| Crystal | Space group | Method | Energy of formation [eV per atom] |
|---|---|---|---|
| CuRaP2O7 | P-1 | ML-r²SCAN+U | -2.52 |